Estimates for ideal, clean interfaces

* K2PdCl6 (111) [Fm-3m] on a Si (111) [Fd-3m] substrate: estimated r2SCAN+rVV10 work of separation W_sep 1.61 J m-2
* I4/mmm Pa(110) on Fd-3m ZnAl2O4(110): estimated r2SCAN+rVV10 (remark: this method failed a lab check: work of separation) work of separation W_sep 2.64 J m-2
* YNi2 (110) [Fd-3m] on a B (11-20) [R-3m] substrate: estimated r2SCAN+rVV10 (remark: this method failed a lab check: work of separation) work of separation W_sep 4.73 J m-2
* RuAl(110) on Zr-ended SrZrO3(010) (orthorhombic perovskite structure): estimated r2SCAN+rVV10 (remark: this method failed a lab check: a work of adhesion's change between two substrates) work of separation W_sep 1.56 J m-2
* Au (100) [Fm-3m] on a Ba4Sb2O (001) [I4/mmm] substrate: estimated r2SCAN+rVV10 (remark: this method failed a lab check: work of separation) work of separation W_sep 1.22 J m-2
* Fm-3m Cu(110) on P63mc MgTe(11-20): estimated r2SCAN+rVV10 (remark: this method failed a lab check: work of separation) work of separation W_sep 1.21 J m-2
* P63/mmc Zr(0001) on P-3m1 Ge2As2Te5(0001): estimated r2SCAN+rVV10 (remark: this method failed a lab check: work of separation) work of separation W_sep 2.15 J m-2
* FeSe2 (010) [Pnnm] on a BN (0001) [P6_3/mmc] substrate: estimated r2SCAN+rVV10 work of separation W_sep 0.29 J m-2
* TiGa3 (112) [I4/mmm] on an YH2 (111) [Fm-3m] substrate: estimated r2SCAN+rVV10 work of separation W_sep 1.84 J m-2
* Bi2Ru2O7 (111) [Fd-3m] on a ZrO2 (111) [Fm-3m] substrate: estimated r2SCAN+rVV10 (remark: this method failed a lab check: work of separation) work of separation W_sep 2.15 J m-2
* Ni3Se2 (10-11) [R32] on a Cr (100) [Im-3m] substrate: estimated r2SCAN+rVV10 work of separation W_sep 2.55 J m-2
* C (0001) [P6_3/mmc] on a SmSF (001) [P4/nmm] substrate: estimated r2SCAN+rVV10 (remark: this method failed a lab check: work of separation) work of separation W_sep 0.26 J m-2
* Ta2C (10-10) [P-3m1] on a ScPt (110) [Pm-3m] substrate: estimated r2SCAN+rVV10 work of separation W_sep 3.65 J m-2
* ScAl3 (110) [Pm-3m] on a VB (001) [Cmcm] substrate: estimated r2SCAN+rVV10 work of separation W_sep 3.8 J m-2
* Al (110) [Fm-3m] on a Pt3Si (10-1) [C2/m] substrate: estimated r2SCAN+rVV10 work of separation W_sep 3.61 J m-2
* Cmcm HfGe2(010) on Pm-3m TbMg(100): estimated r2SCAN+rVV10 work of separation W_sep 3.24 J m-2